# Output of a DFT surrogate for possibly hypothetical materials

glassy (Y2O3)0.34(HfO2)0.582(Ta2O5)0.078 by ML-r2SCAN (remark: a learned potential made the glass) -> total dielectric constant (electronic + ionic) 20
glassy Cr70H30 (ρ = 1.919 g/cm³) by ML-r2SCAN (remark: a learned potential made the glass) -> total dielectric constant (electronic + ionic) 14
glassy Si0.55W0.45O2.27N0.12 by ML-r2SCAN (remark: a learned potential made the glass) -> total dielectric constant (electronic + ionic) 6.5
glassy Ta2O5–HfO2–ZrO2 (62.6 mol% Ta2O5, 22.8 mol% HfO2, 14.6 mol% ZrO2) by ML-r2SCAN (remark: a learned potential made the glass) -> total dielectric constant (electronic + ionic) 19
amorphous B36N19H35Si10 at 2.801 g/cm³ by ML-r2SCAN (remark: a learned potential made the glass) -> total dielectric constant (electronic + ionic) 11
glassy Ga2O3–SnO2–MgO (78.6 mol% Ga2O3, 12.5 mol% SnO2, 8.9 mol% MgO) by ML-r2SCAN (remark: a learned potential made the glass) -> total dielectric constant (electronic + ionic) 11
amorphous Zr53Al24Sr23 oxide by ML-r2SCAN (remark: a learned potential made the glass) -> total dielectric constant (electronic + ionic) 17
glassy Si0.61Nb0.24Zr0.15O1.57N0.37 by ML-r2SCAN (remark: a learned potential made the glass) -> total dielectric constant (electronic + ionic) 10
glassy (Al2O3)0.54(Nb2O5)0.46 by ML-r2SCAN (remark: a learned potential made the glass) -> total dielectric constant (electronic + ionic) 14
a-Nb0.39W0.36Si0.13Ba0.12O2.44 by ML-r2SCAN (remark: a learned potential made the glass) -> total dielectric constant (electronic + ionic) 12
amorphous Si68Al20Co12 oxide by ML-r2SCAN (remark: a learned potential made the glass) -> total dielectric constant (electronic + ionic) 4.8
glassy (SiO2)0.47(SrO)0.45(CaO)0.08 by ML-r2SCAN (remark: a learned potential made the glass) -> total dielectric constant (electronic + ionic) 9
glassy (Al2O3)0.37(SrO)0.466(ZnO)0.164 by ML-r2SCAN (remark: a learned potential made the glass) -> total dielectric constant (electronic + ionic) 10
glassy TiO2–Nb2O5 (90.7 mol% TiO2, 9.3 mol% Nb2O5) by ML-r2SCAN (remark: a learned potential made the glass) -> total dielectric constant (electronic + ionic) 32
glassy Si44As20Sb4Te32 (at.%) by ML-r2SCAN (remark: a learned potential made the glass) -> total dielectric constant (electronic + ionic) 14
glassy ZnO–HfO2–SiO2 (78 mol% ZnO, 18 mol% HfO2, 4 mol% SiO2) by ML-r2SCAN (remark: a learned potential made the glass) -> total dielectric constant (electronic + ionic) 14
glassy Si0.55Mg0.36Zr0.09O0.96N0.45 by ML-r2SCAN (remark: a learned potential made the glass) -> total dielectric constant (electronic + ionic) 9
glassy Ga28As5Se48S19 (at.%) by ML-r2SCAN (remark: a learned potential made the glass) -> total dielectric constant (electronic + ionic) 11
glassy (SiO2)0.51(PbO)0.31(HfO2)0.18 by ML-r2SCAN (remark: a learned potential made the glass) -> total dielectric constant (electronic + ionic) 11
a-Zn0.58In0.33Al0.09O1.21 by ML-r2SCAN (remark: a learned potential made the glass) -> total dielectric constant (electronic + ionic) 13
amorphous Ta54Ti34La12 oxide by ML-r2SCAN (remark: a learned potential made the glass) -> total dielectric constant (electronic + ionic) 23
amorphous Ga51In49 oxide by ML-r2SCAN (remark: a learned potential made the glass) -> total dielectric constant (electronic + ionic) 14
glassy (ZrO2)0.667(La2O3)0.173(Ta2O5)0.16 by ML-r2SCAN (remark: a learned potential made the glass) -> total dielectric constant (electronic + ionic) 23
amorphous As88Ni12 oxide by ML-r2SCAN (remark: a learned potential made the glass) -> total dielectric constant (electronic + ionic) 9